Within ML-r²SCAN, CaCu2SnO4 in C2/m (temperature: 300) is found to have a Tr(κL)/3 of the isotopically pure material at 300 K (BTE, r2SCAN functional) of 17 W m⁻¹ K⁻¹.
Within ML-r²SCAN, WFeSi in F-43m (temp. 300 K) is found to have a lattice thermal conductivity without isotope scattering of 44 W m⁻¹ K⁻¹.
Y2NdClO6 in I4_1/acd (temp. 300 K) was studied in ML-r²SCAN, where its lattice thermal conductivity without isotope scattering equals 4 W m⁻¹ K⁻¹.
Sr6LuGa(LaO3)6 in R-3 (temp. 300 K) was studied in ML-r²SCAN, where its lattice thermal conductivity without isotope scattering equals 2.0 W m⁻¹ K⁻¹.